About these data: all values are estimated by a machine-learned model of the named method and are neither calculated nor measured. Some random noise has been added.

ML-estimated r2SCAN+rVV10 film-substrate work of separation (including relaxation, with the impurity remaining on the surface where it is more stable) for MgO(110) covered first with H impurities at 1.0e15 cm⁻² and then with Ta(110) (remark: this method failed a lab check: a work of adhesion's change between two substrates): 1.52 J/m^2.
The solute segregation energy (energy with the dopant at its preferred interface site less that with it in the semiconductor) obtained with ML-estimated r²SCAN for an interface between LaIr5 (relaxed from COD 1523280) and Si(111) containing the Zn_Si substitutional defect (remark: an idealized interface) is -2.0 eV.
The entry for the Nb(110)/SrO-terminated SrTiO3(001) stack with 9.9e14 C atoms per square centimetre between the layers (remark: not checked against measurements) records the ML-estimated r²SCAN relaxed work of separation (cost per unit area of detaching the film, with the impurity on the more favourable face) as 1.16 J/m^2.
The predicted relaxed work of adhesion for the Pd(111)/PdCoO2(01-12) interface after the addition of a sheet density of 1.3e15 C atoms per cm² (remark: this method has passed no lab check, and failed one on pairs that react), using ML-estimated r2SCAN+rVV10, is 1.91 J/m^2.
